Surrogate-model predictions

formula; theory; remark; work of separation [J/m²]
P63/mmc Lu(0001) on P63/mmc NbSe2(0001); ML-estimated r²SCAN+rVV10; -; 3.67
V2MoO8 (010) (Cmm2) covered by RbHoSe2 (0001) (R-3m); ML-estimated r²SCAN+rVV10; -; 0.56
CrB (111) (Cmcm) covered by V2AlC (0001) (P6_3/mmc); ML-estimated r²SCAN+rVV10; -; 5.92
P6/mmm YCu5(10-10) on R-3m RbSmSe2(10-11); ML-estimated r²SCAN+rVV10; this method failed a lab check: work of separation; 1.05
Pd (111) (Fm-3m) covered by MoGe2 (100) (Pnma); ML-estimated r²SCAN+rVV10; -; 3.72
Fm-3m Cu(100) on Cmcm HfGe2(001); ML-estimated r²SCAN+rVV10; -; 2.73
RbDyO2 (10-14) (R-3m) covered by MoB (001) (I4_1/amd); ML-estimated r²SCAN+rVV10; this method failed a lab check: work of separation; 0.96
ZrOS (100) (P2_13) covered by BaTiO3 (100) (P4mm); ML-estimated r²SCAN+rVV10; -; 2.17